a-Ta0.68Ti0.23Bi0.09O2.29
functional: ML-r2SCAN+rVV10
remark: a learned potential made the glass
E_form: -2.98 eV per atom

a-Se0.34S0.27As0.21Te0.18
functional: ML-r2SCAN+rVV10
remark: a learned potential made the glass
E_form: 0.03 eV per atom

Fe0.33B0.28Co0.25La0.14 amorphous alloy
functional: ML-r²SCAN
remark: a learned potential made the glass
E_form: -0.03 eV per atom

a-Y0.91Ti0.09O1.54
functional: ML-r2SCAN+rVV10
remark: a learned potential made the glass
E_form: -3.77 eV per atom

a-Si0.77Al0.18P0.05O1.94
functional: ML-r2SCAN+rVV10
remark: a learned potential made the glass
E_form: -2.95 eV per atom

amorphous Si47B28P25 oxide
functional: ML-r2SCAN+rVV10
remark: a learned potential made the glass
E_form: -2.66 eV per atom

amorphous bismuth zinc oxynitride (Bi0.96Zn0.04O0.246N0.823)
functional: ML-r2SCAN+rVV10
remark: a learned potential made the glass
E_form: -0.23 eV per atom

amorphous aluminum boron silicon strontium oxynitride (Al0.37B0.34Si0.16Sr0.13O0.726N0.526)
functional: ML-r2SCAN+rVV10
remark: a learned potential made the glass
E_form: -2.18 eV per atom

amorphous Al66Si20Zr14 oxide
functional: ML-r2SCAN+rVV10
remark: a learned potential made the glass
E_form: -3.22 eV per atom

a-Ta0.56Bi0.32Ti0.12O2.12
functional: ML-r2SCAN+rVV10
remark: a learned potential made the glass
E_form: -2.65 eV per atom

amorphous Ta43Zr31B26 oxide
functional: ML-r2SCAN+rVV10
remark: a learned potential made the glass
E_form: -3.08 eV per atom

amorphous Ti65Si35 oxynitride with 50% N
functional: ML-r2SCAN+rVV10
remark: a learned potential made the glass
E_form: -2.23 eV per atom

a-Te0.65Ge0.23As0.12
functional: ML-r2SCAN+rVV10
remark: a learned potential made the glass
E_form: 0.07 eV per atom

amorphous boron-nitrogen-hydrogen (60 at.% B, 14 at.% N and 26 at.% H, 2.158 g/cc)
functional: ML-r2SCAN+rVV10
remark: a learned potential made the glass
E_form: -0.16 eV per atom

amorphous Hf64Ta21Al15 oxide
functional: ML-r2SCAN+rVV10
remark: a learned potential made the glass
E_form: -3.51 eV per atom

a-La0.43Ge0.36Te0.21
functional: ML-r2SCAN+rVV10
remark: a learned potential made the glass
E_form: -0.98 eV per atom

a-P0.64H0.36 (2.456 g/cc)
functional: ML-r2SCAN+rVV10
remark: a learned potential made the glass
E_form: 0.25 eV per atom

a-InZnOx (In:Zn = 58:42)
functional: ML-r2SCAN+rVV10
remark: a learned potential made the glass
E_form: -1.68 eV per atom

a-Si0.63Zr0.26Zn0.11O1.89
functional: ML-r2SCAN+rVV10
remark: a learned potential made the glass
E_form: -3.02 eV per atom

a-Al0.52Mg0.32Si0.13B0.03O1.41
functional: ML-r2SCAN+rVV10
remark: a learned potential made the glass
E_form: -3.09 eV per atom

a-Zn0.47Ge0.31Ta0.22O1.64
functional: ML-r2SCAN+rVV10
remark: a learned potential made the glass
E_form: -2.06 eV per atom

a-Ti0.52Al0.32Ta0.16O1.92
functional: ML-r2SCAN+rVV10
remark: a learned potential made the glass
E_form: -3.22 eV per atom

a-Nb12.1Al8.9Si8.2Zr3.6O67.2
functional: ML-r2SCAN+rVV10
remark: a learned potential made the glass
E_form: -3.03 eV per atom

amorphous In79H21 at 1.919 g/cm³
functional: ML-r2SCAN+rVV10
remark: a learned potential made the glass
E_form: -0.01 eV per atom